{"formula": "AgPdPa4", "sg": "I-42m", "xc": "ML-r²SCAN", "DOS(E_F) [per eV per atom]": 1.32}
{"formula": "Sb13H12Br2N4OBa", "sg": "P-1", "xc": "ML-r²SCAN+rVV10", "elastic stiffness constant C11 [GPa]": 33}
{"formula": "MgCu2SiSe4", "sg": "I-42m", "case": "calculated at 300 K", "xc": "ML-r²SCAN", "lattice thermal conductivity κ_l in the c direction [W m⁻¹ K⁻¹]": 4.2}
{"formula": "Ir6Zr5Au", "sg": "Immm", "xc": "ML-r²SCAN", "plasmonic quality factor −ε_1/ε_2 at 633 nm": 0.00}